Approximate values from a learned model for real and hypothetical materials (not simulated directly).

## Al0.5625Ga0.4375As0.9375Sb0.0625/GaAs0.875P0.125 interface, coherently strained to (001)-oriented GaAs
ML-HSE06 + SOC results
remark: this method failed a lab check
conduction band offset (GaAs0.875P0.125 relative to Al0.5625Ga0.4375As0.9375Sb0.0625): -0.24 eV

## Cl11 Hg5 Na1 in C2/m
ML-hybrid DFT (HSE06) results
predicted energy band gap: 3.83 eV

## Cd1 Na2 O5 Pt1 Zn1 in P2/m
an ML model of a calculation of effective masses (r2SCAN on HSE06's structure, without spin-orbit coupling) results
avg. m_h*: 1.97 m0

## Tm on AlGaN2(000-1)
ML-r2SCAN with HSE06 band edges results
remark: this method failed a lab check; 4f levels left out
n-type barrier height: 1.43 eV

## amorphous B0.8La0.2O1.5 on 4H-SiC
ML-r2SCAN with hybrid band edges results
remark: a learned potential made the glass; this method failed a lab check
electron barrier height: 2.61 eV

## amorphous Ge14P3Ga2Pb81
ML-r2SCAN+rVV10 results
remark: a learned potential made the glass
mass density: 7.87 g/cm^3

## Li4B3C5 in Pmm2
ML-DFT (r2SCAN) results
room-temperature resistivity: 8.5 μΩ cm

## Al1 Li1 P2 Te6 in P-31c
ML-DFT (r2SCAN) results
G-modulus: 11.0 GPa

## Cd(0001)/BaWO4(101) (scheelite type) stack
ML-r2SCAN+rVV10 with HSE06 band edges results
n-type barrier height: 2.48 eV

## Al7 Ga7 Ir14 Sn1 Ta2 in Fm-3m
ML-r2SCAN+rVV10 results
predicted energy band gap: 0.00 eV

## MgGeN2(010)/ZnAl2Se4(100) interface
ML-r2SCAN+rVV10 with HSE06 band edges results
valence band offset (MgGeN2 relative to ZnAl2Se4): 0.54 eV

## amorphous B2O3 on monolayer WS2
ML-r2SCAN with hybrid band edges results
remark: a learned potential made the glass; this method failed a lab check
electron barrier height: 3.38 eV

## Cu1 Ga3 Rh12 in P4/mmm
ML-DFT (r2SCAN) results
plasma frequency: 4.44 eV

## Br1 F1 Ge1(110) slab in P2_13
ML-DFT (r2SCAN) results
ionisation energy: 6.75 eV

## mercuric cyanamide in R-3m
ML-DFT (r2SCAN) results
ε_∞ (r2SCAN): 4.54

## Mo host with C solute at T = 400 K
ML-DFT (r2SCAN) results
grain boundary segregation free energy: -2.27 eV

## Ta23.3Ti4.7W1.2O70.9 glass
ML-r2SCAN with HSE06's shift results
remark: a learned potential made the glass; this method failed a lab check
predicted optical band gap (Tauc): 4.38 eV

## TiAl(101)/WO3(001) (monoclinic tungsten trioxide type) stack
ML-r2SCAN+rVV10 with HSE06 band edges results
n-type barrier height: -0.02 eV

## orthorhombic inverse perovskite Ca3SiO in Pnma, Ho-on-Ca substitution (Ho_Ca)
ML-hybrid DFT (HSE06) results
remark: further charges may be stable; 4f levels left out
charge-state transition level (0/+) referenced to the VBM: 0.62 eV

## Ca3 S7 Ti2 in P1
ML-DFT (r2SCAN) results
isotropic average of the lattice thermal conductivity tensor at 300 K without isotopic disorder (phonon Boltzmann equation, r2SCAN meta-GGA): 1.14 W/m·K

## PbHfO3/BaTiO3 interface, coherently strained to (001)-oriented BaSnO3
an ML model of a dielectric-dependent hybrid + SOC results
remark: this method failed a lab check
valence band offset (PbHfO3 relative to BaTiO3): 0.43 eV

## scandium orthovanadate in Cmcm, N-on-O substitution (N_O)
ML-hybrid DFT (HSE06) results
remark: further charges may be stable
charge-state transition level (0/+) referenced to the VBM: 1.25 eV

## ordered In0.75Al0.25Sb in I-42m, Ca-on-Al substitution (Ca_Al)
ML-hybrid DFT (HSE06) results
remark: further charges may be stable
charge-state transition level (0/+) referenced to the VBM: 0.01 eV

## Be1 Cd1 S2 in P-4m2
ML-DFT (r2SCAN) results
remark: without LO-TO splitting
top zone-centre optical mode: 525 cm-1